The numbers that follow are not calculations or measurements: all are machine-learned estimates of what the specified method would give. Some random noise has been added.

The entry for the O_{Si}–Alᵢ complex in silicon-I records the estimated HSE06 Eb for neutral defects (positive means attraction) as about 3.50 eV.
Property: defect-defect binding energy; system: the O-on-Se substitution in the first coordination shell of Ru at a site normally held by Mo in single-layer MoSe₂ (remark: all defects neutral); estimated HSE06 value: 0.10 eV.
For reference, the estimated HSE06 neutral-interstitial binding energy for the complex formed when interstitial Pt joins a monovacancy with four Ga substituted in its first shell in diamond cubic Si is about 3.1 eV.
Method: estimated HSE06; property: binding energy of the complex (energy released on pairing) for neutral defects; structure: a copper–scandium defect pair (Cu_i–Sc_i) in zinc-blende SiGe (F-43m, an ordered alloy); value: 1.01 eV.
Question: For a defect pair of Re at the B position and Nb at the B position (Re_B–Nb_B) in zinc blende boron nitride, what is the binding energy (positive if they attract) (between neutral defects) in estimated HSE06? Answer: about 1.5 eV.
Method: estimated r2SCAN; property: segregation energy per atom (most stable interface position minus a position inside the semiconductor); structure: a-ZrO₁.₇₁N₀.₁₉ on SiGe₃(001) with one Al atom in an interstitial position at the interface (remark: an idealized interface; a learned potential made the glass); value: -5.01 eV.
The table lists the estimated HSE06 Eb (isolated defects minus complex) for neutral pair from neutral constituents for a pair made of interstitial F and H on the Se site (Fᵢ–H_Se) in zinc selenide (ZnSe) as 2.47 eV.
Entry for Al at an interstitial site trapped by a vacant site bordered by three Ga in substitutional positions in Si-I: estimated HSE06 interstitial detachment energy (cost of moving the added interstitial far from the cluster, all species neutral) = 3.87 eV.
With estimated r2SCAN, the relaxed work of separation for the Ir(111)/MoB₂(011̄2) boundary decorated with 2.3e14 Cl atoms per square centimetre (remark: not checked against measurements) is 1.4 J m⁻².
Density functional theory with estimated HSE06 puts the binding energy of the complex (neutral pair from neutral constituents, energy cost of separating the pair) for the hydrogen-vacancy pair (H(i)–V(S)) in 2H-WS2 at about 2.24 eV.
For a system consisting of the 1NN complex of Cu substituting for W with the Sc-on-W substitution in single-layer WS₂, the estimated HSE06 defect binding energy (pair and separate parts all uncharged, positive means bound) is 0.55 eV.
